Calculated results with some random noise added

With approximate HSE06, we obtain for the F_O-H_i complex in theta-Al2O3 a fixed-charge binding energy (q = 0) of 1.02 eV. With approximate HSE06, we obtain for the B_Ga-N_i pair in wurtzite GaN [P63mc] a neutral-state association energy of 1.15 eV. With approximate HSE06, we obtain for O at an interstitial site and an extra O atom between lattice sites side by side in polar orthorhombic HfO2 a stabilization energy of the pair in O_i(-2) + O_i(0) → O_i–O_i(-2) of 0.62 eV. Calculations on Ga on Si's site next to Te on Si's site in diamond cubic Si [Fd-3m] with approximate HSE06 yield a stabilization energy of the pair in Ga_Si(-1) + Te_Si(+2) → Ga_Si–Te_Si(+1) of 1.69 eV.